These calculated values have been blurred a little, so none is exact.

The approximate r2SCAN meta-GGA value of the transition level (2+/0) above E<sub>v</sub> for interstitial F next to interstitial F in diamond cubic Si (Fd-3m) is -0.45 eV.
For the upper bound on the 3D migration barrier for diffusion of interstitial W in monoclinic ZrO<sub>2</sub> (+6 charge state) (remark: r2SCAN's barrier changed by -0.81 eV from the smaller supercell to the larger, so it may not be converged in the cell's size; The r2SCAN search in 96 sites also met a path whose top is at only about 2.0 eV), the approximate r2SCAN meta-GGA value is 2.9 eV.
As for a vacancy of In next to a vacancy of P in zinc-blende InP (F-43m) (remark: v_In(0) can rearrange into a lower defect; the host may rearrange around v_In(0); v_In can rearrange into a lower defect), the pairing energy for neutral pair from neutral constituents (isolated defects minus complex) with approximate HSE06 hybrid DFT comes out at about 2.86 eV.
Based on approximate r2SCAN meta-GGA, the E<sub>mig</sub> for 3D diffusion for diffusion of interstitial Zn in zinc-blende BN (neutral) (remark: At the highest saddle the closed shell isn't the lowest electronic state) is estimated at about 3.9 eV.
What does approximate r2SCAN meta-GGA give for the E<sub>mig</sub> for 3D diffusion of diffusion of interstitial H in fcc Ir? about 0.55 eV.
Approximate HSE06 hybrid DFT predicts the pairing energy for neutral pair from neutral constituents (isolated defects minus complex) for the Ge-Hf pair (Ge<sub>Si</sub>–Hf<sub>Si</sub>) in α-quartz SiO<sub>2</sub> to be about 0.12 eV.
The dopant energy at the interface relative to that in bulk AlN obtained with approximate r2SCAN meta-GGA for substitutional Sc on the Al or Ga site at the AlN/GaN(0001) heterointerface (0.71×10¹⁴/cm²) is 0.0 eV.
Our approximate HSE06 with spin–orbit coupling estimate of the valence band offset (first layer relative to the second layer) for the GaAs/InGaP (In content 43.75%) interface, (001) orientation, at the in-plane lattice constant of GaAs is 0.26 eV.
This section concerns the Cu-H pair (Cu<sub>Ga</sub>–H<sub>i</sub>) in zinc-blende GaAs (No. 216), whose acceptor level (0/−) above E<sub>v</sub> in approximate r2SCAN meta-GGA is 0.3 eV.
